Machine-learning estimates, not calculations

monoclinic HfO₂, Al at the Hf position neighboring Be at the Hf position / surrogate HSE06 / binding energy (positive if they attract) (between neutral defects): 1.5 eV
alpha-quartz SiO2 (space group P3221), interstitial Cu next to interstitial Cu / ML-estimated HSE06 / binding energy (positive if they attract) (Cu_i(-1) + Cu_i(-1) → Cu_i–Cu_i(-2)): 0.05 eV
wurtzite ZnO (space group P6₃mc), N at the O position neighboring Y at the Zn position / ML-HSE06 / binding energy (positive if they attract) (between neutral defects): 1.81 eV
alpha-Al₂O₃ (space group R3̄c), Ca at the Al position neighboring F at the O position / surrogate HSE06 / binding energy (positive if they attract) (Ca_Al(+1) + F_O(+1) → Ca_Al–F_O(+2)): 0.26 eV